Estimated by a model fitted to DFT

Formula  Method  Work of separation per unit area [J/m2]
ferroelectric orthorhombic ZrO2 (100)/perovskite GdGaO3 (100)  estimated r2SCAN+rVV10  2.2